{"formula": "sodium tantalum niobium oxide Na₄Ta₃NbO₁₂", "sg": "R3, No. 146", "xc": "ML-r²SCANh", "high-frequency relative permittivity": 4.23}